{"formula": "Ag16Ga7B8RhS32", "sg": "I-4", "xc": "ML-r2SCANh", "estimated band gap [eV]": 1.6}
{"formula": "AcSe4", "sg": "P4/mcc", "xc": "ML-r2SCAN+rVV10", "estimated band gap [eV]": 0.1}
{"formula": "Al2Cr2Se5", "sg": "P6_3/mmc", "xc": "ML-r2SCAN+rVV10", "estimated band gap [eV]": 0.0}
{"formula": "PdAsSe3", "sg": "P2_1/m", "xc": "ML-r2SCAN+rVV10", "estimated band gap [eV]": 0.0}
{"formula": "K2Ag2ZnSbAs", "sg": "R3m", "xc": "ML-r2SCAN meta-GGA", "estimated band gap [eV]": 0.3}
{"formula": "Ga5Fe12Co2Ge3B2", "sg": "P-1", "xc": "ML-r2SCAN meta-GGA", "estimated band gap [eV]": 0.0}
{"formula": "LiBaO", "sg": "P42/mmc", "xc": "ML-r2SCAN meta-GGA", "estimated band gap [eV]": 0.0}
{"formula": "Ni3Ge2Pd3S10", "sg": "P3m1", "xc": "ML-r2SCAN+rVV10", "estimated band gap [eV]": 0.0}
{"formula": "Cd2PbMnSi2Sb5S", "sg": "P1", "xc": "ML-r2SCAN meta-GGA", "estimated band gap [eV]": 0.0}
{"formula": "Pb7Mn2Si6O21", "sg": "P-1", "xc": "ML-r2SCAN meta-GGA", "estimated band gap [eV]": 2.4}
{"formula": "W3CrP8", "sg": "Cm", "xc": "ML-r2SCAN meta-GGA", "estimated band gap [eV]": 0.0}
{"formula": "Hf4MoZn3", "sg": "P4/mmm", "xc": "ML-r2SCAN meta-GGA", "estimated band gap [eV]": 0.0}
{"formula": "Cs4LaAc3Se8", "sg": "R-3m", "xc": "ML-r2SCAN+rVV10", "estimated band gap [eV]": 2.6}
{"formula": "La3Rh4Al7", "sg": "C2/m", "xc": "ML-r2SCAN meta-GGA", "estimated band gap [eV]": 0.0}
{"formula": "Lu2Mn3Si5", "sg": "P4/mmm", "xc": "ML-r2SCAN meta-GGA", "estimated band gap [eV]": 0.0}
{"formula": "C14H4N2O8Sr2", "sg": "Cm", "xc": "ML-r2SCAN+rVV10", "estimated band gap [eV]": 2.9}